Formula & Symmetry & System & Method & Remark & Result \\
\hline
Y16Mn3SnTe28 & Cm & Y vacancy, in the growth that favours it most & ML-r2SCAN with HSE06 band edges & further charges may be stable & formation energy with Fermi level in mid gap 0.8 eV \\
Cd2RuCl6 & Pnnm & interstitial H & an ML model of the study of a defect (r2SCAN+rVV10, against HSE06's band edges) & further charges may be stable & defect's formation energy in mid-gap, under the growth that favours it 1.9 eV \\
triclinic C$_{10}$H$_{10}$BiBr$_{5}$N$_{2}$ & P$\bar{1}$ & bromine-site selenium (Se$_{\mathrm{Br}}$) & an ML model of the study of a defect (r2SCAN, against HSE06's band edges) & further charges may be stable & defect's formation energy in mid-gap, under the growth that favours it 1.1 eV \\
Sr32SiGe7Te16 & P213 & Te on Sr's site, in the growth that favours it most & ML-r2SCAN+rVV10 with HSE06 band edges & further charges may be stable & formation energy with Fermi level in mid gap 2.1 eV \\
monoclinic Al$_{2}$Ge$_{2}$O$_{7}$ & C2/c & oxygen-site nitrogen (N$_{\mathrm{O}}$), under the most favorable growth conditions for the defect & ML-r2SCAN with HSE06 band edges & further charges may be stable & formation energy with Fermi level in mid gap 3.1 eV \\
P9PdAu2 & P-1 & Rh on P's site & an ML model of the study of a defect (r2SCAN, against HSE06's band edges) & further charges may be stable & defect's formation energy in mid-gap, under the growth that favours it 2.1 eV \\
cubic PtSnTi & F$\bar{4}$3m & lithium in an interstitial position (Li$_{\mathrm{i}}$) & an ML model of the study of a defect (r2SCAN, against HSE06's band edges) & further charges may be stable & defect's formation energy in mid-gap, under the growth that favours it 0.7 eV \\
tetragonal Cu$_{2}$S$_{4}$SiZn & I$\bar{4}$ & hydrogen in an interstitial position (H$_{\mathrm{i}}$) & an ML model of the study of a defect (r2SCAN, against HSE06's band edges) & further charges may be stable & defect's formation energy in mid-gap, under the growth that favours it 2.0 eV \\